1. BeAlAsSe [R3m, No. 160], absolute temperature 300 K: ML-r2SCAN κ_lat without phonon-isotope scattering 70 W m⁻¹ K⁻¹
2. amorphous Si14.1Hf12.1Zr4.8Sr3.4O65.5: ML-r2SCAN with HSE06's shift (remark: a learned potential made the glass; this method failed a lab check) estimated Tauc band gap 5.75 eV
3. Mg4ZnIn5 [P4/mmm], neutral In vacancy, In-rich: ML-r2SCAN E_form 0.31 eV
4. Zr7Sn16TcO47F [Cm, No. 8]: ML-HSE06 estimated bandgap energy 2.17 eV